Learned estimates of DFT results for possibly hypothetical materials (not simulated directly):

- amorphous Ag49S51: ML-r²SCAN+rVV10 (remark: a learned potential made the glass) modulus of elasticity in tension 37.1 GPa
- NbCrC2 (R-3m, no. 166), (10-14) surface: an ML model of the study of adsorption in HSE06+D4 (starting from r²SCAN's structures) H adsorption energy (HSE06+D4) -0.23 eV
- ordered W0.5Mo0.5TeSe (P-6m2, no. 187), In_{Te}: ML-HSE06 (remark: further charges may be stable) acceptor ionization energy (0/−1) 0.63 eV
- melt-quenched amorphous GeOxNy (O:N = 88:12): an ML model of a learned potential mass density 3.43 g/cm3
- Y17Zr6VO36 (P1, no. 1), (0 1 0) surface, from the bulk band edges: ML-r2SCAN E_vac − E_VBM 2.51 eV
- Fe3Ir4 (R-3m, no. 166), (0001) surface: ML-RPBE E_ads(Cl) from RPBE -0.33 eV
- Cs3InGa8 (I-4m2, no. 119), H_{i}, in the growth that favours it most: ML-r²SCAN with HSE06 band edges (remark: further charges may be stable) midgap formation energy 1.18 eV
- amorphous Hf42Zr21Y19Si18 oxynitride with 64% N: ML-r2SCAN (remark: a learned potential made the glass) static relative permittivity ε_r 22.6
- Tc solute in Co at 600 K: ML-r2SCAN free energy change per solute atom on segregation from the bulk to grain boundaries -0.24 eV
- ThTi2Ga9 (P4/mmm, no. 123): ML-r2SCAN modulus of elasticity in shear 47.4 GPa
- LaScN2 (C2/c, no. 15): ML-HSE06 optical permittivity ε_opt 7.96
- amorphous 51.5Ga2O3·27.3WO3·21.2ZnO: ML-r²SCAN with HSE06's shift (remark: a learned potential made the glass; this method failed a lab check) predicted E_g (Tauc) 4.09 eV
- Ca3NS (C2/c), N and Ca on each other's sites, charge: 0: ML-r2SCAN defect formation energy E_form of a closely spaced antisite pair 6.40 eV
- Ni3FePbGa (P-6m2, no. 187): ML-PBEsol modulus of elasticity in shear 56 GPa
- BaGaO2F (Pnma, no. 62): ML-r2SCAN E_form -2.87 eV per atom
- KAu3Zn2 (P6/mmm, no. 191): ML-r2SCAN modulus of elasticity in shear 28.1 GPa